# Properties predicted by machine learning for known or invented materials (not first-principles results)

Sc2AlIrAu2 (P63mc)
functional: ML-r²SCAN
predicted band gap E$_g$: 0.00 eV